Machine-learning estimates, not calculations

trigonal Pd3P2S8(0001) with a trigonal CaZn2P2(0001) overlayer was studied in ML-predicted r2SCAN+rVV10, where its ideal work of separation (W_sep) equals 0.18 J/m2.
TiSi2-type RuAl2(111) with a trigonal MgBr2(0001) overlayer was studied in ML-predicted r2SCAN+rVV10, where its ideal work of separation (W_sep) equals 0.24 J/m2.